ML-r²SCAN gives monoclinic SrPt4P6 (C2/c) an ε_inf of 17.

ML-HSE06 predicts that NaTi2SbO6 (P4mm) has an ε_inf of 4.3.

ML-r²SCAN gives triclinic CeTh7S16 (P1) an ε∞ (r2SCAN) of 9.

ML-r²SCAN gives triclinic ordered Cd0.4Zn0.6Se (P1) an ε_inf of 6.5.

ML-r²SCAN predicts that monoclinic ordered InGeSiSb0.25P0.75 (Cm) has an ε_inf of 13.

ML-HSE06 predicts that tetragonal MoSi2O7 (P4/mnc) has an ε_inf of 2.8.

ML-HSE06, on the structure from r²SCAN+U predicts that Na4MoO5 (P-1) has an ε_inf of 3.2.

ML-HSE06 gives monoclinic LiGaGe2Se6 (Cc) an ε_inf of 5.7.

ML-r²SCAN gives orthorhombic ZnMoSeO6 (P21212) an ε_inf of 4.2.

ML-HSE06 gives Lu2Se3S (P3m1) an ε_inf of 6.8.

ML-HSE06, on the structure from r²SCAN predicts that tetragonal AgGaS2 (I-42d) has an electronic contribution to the relative permittivity at the HSE06 level of 5.8.

ML-HSE06 gives orthorhombic Y3BiO7 (Pnma) an ε_inf of 4.2.

ML-HSE06 gives rhombohedral Ac3AsSe3 (R3c) an ε_inf of 8.

ML-r²SCAN predicts that Ba9Mg4Cd8O21 (P-1) has an ε_inf of 4.2.

ML-r²SCAN and HSE06 predicts that Ag2MnTeO6 (R3) has an ε_inf of 5.1.

ML-HSE06 predicts that monoclinic Zn4FeAlO7 (P2/m) has an ε_inf of 3.9.

ML-HSE06 gives tetragonal Rb2HgGeTe4 (I-42m) an ε_inf of 7.0.

ML-r²SCAN gives rhombohedral LiLuSeS (R3m) an ε∞ (r2SCAN) of 5.7.

ML-r²SCAN gives Sr2ZnHf2O7 (Pcca) an ε∞ (r2SCAN) of 4.0.

ML-r²SCAN and r²SCAN+rVV10 gives orthorhombic SrAg2Te2 (Pnma) an ε_inf of 9.

ML-r²SCAN+U predicts that orthorhombic Na2NiO2 (Immm) has an ε_inf of 3.7.

ML-r²SCAN predicts that monoclinic Bi2Te2S (P21/c) has an ε∞ (r2SCAN) of 18.

ML-r²SCAN predicts that orthorhombic LiYCd2Te4 (Amm2) has an ε∞ (r2SCAN) of 7.4.

ML-r²SCAN gives tetragonal SrBeS2 (I-42d) an ε∞ (r2SCAN) of 4.8.